Estimates only: a machine-learned model predicted what each named method would give, and no value below is a calculation or measurement. Some random noise has been added.

As for W(110)/V-terminated V₃Si(001) with 10.3 sulfur atoms per square nanometre between film and substrate (remark: this method has passed no lab check, and failed one on pairs that react), the work of adhesion (energy per area to part the interface into relaxed surfaces, leaving the impurity where the energy is lower) with ML-estimated r2SCAN+rVV10 comes out at about 2.5 J/m².
Entry for an overlayer of Na(110) on N-terminated tungsten carbide-structured TaN(0001) with aluminum at 1.50 monolayer coverage at the buried interface (remark: this method has passed no lab check, and failed one on pairs that react): ML-estimated r2SCAN+rVV10 relaxed work of separation = 1.3 J/m².
With the ML-estimated r2SCAN+rVV10 functional, the relaxed film-substrate work of separation for the Ag(111)/NiSi₂(111) boundary decorated with 0.29 ML of carbon (remark: this method has passed no lab check, and failed one on pairs that react) works out to 1.67 J/m².
The ML-estimated r2SCAN impurity-modified work of separation for Au(001)/TiN(001) with 2.5 atoms of hydrogen per square nanometre between film and substrate (remark: not checked against measurements) is 0.9 J/m².
Method: ML-estimated r2SCAN+rVV10; property: relaxed adhesion energy (work per area to split the interface, minimized over which surface keeps the impurity); structure: the TiN(001)/Al-terminated V₂AlC(0001) junction incorporating chlorine at a dose of 1.0e15 cm^-2 (remark: this method has passed no lab check, and failed one on pairs that react); value: 0.81 J/m².
At the ML-estimated r2SCAN+rVV10 level, the relaxed work of separation (impurity left on the energetically preferred surface) for Ni(111) on Hf-terminated SrHfO₃(101) with sulfur impurities at 7.5e14 cm⁻² trapped beneath the film (remark: this method failed a lab check: a work of adhesion's change between two substrates) is about 0.8 J/m².
The predicted impurity-modified work of separation for the Pb(001)/Y₂SiO₅(001) stack with 9.0e14 oxygen atoms per square centimetre between the layers (remark: this method failed a lab check: a work of adhesion's change between two substrates), using ML-estimated r2SCAN+rVV10, is 0.8 J/m².
The entry for the interface between TiN(001) and α-cristobalite-structured SiO₂(001) containing 4.2e14 atoms/cm² of phosphorus (remark: not checked against measurements) records the ML-estimated r2SCAN work of adhesion (energy per area to part the interface into relaxed surfaces, leaving the impurity where the energy is lower) as 1.0 J/m².
As for a layer of Cd(0001) on a substrate of CoSi(110) with a sheet density of 3.7e14 oxygen atoms per cm² sandwiched between them (remark: this method has passed no lab check, and failed one on pairs that react), the work of separation (relaxed separated slabs minus the joined interface, per unit area, with the impurity on its preferred side) with ML-estimated r2SCAN+rVV10 comes out at about 1.0 J/m².
